Estimates for ideal, clean interfaces

Task: estimate the ML-r2SCAN+rVV10 result for HoRh (100) with a NiSb (0001) overlayer.
Answer: ideal work of separation 3.8 J m⁻²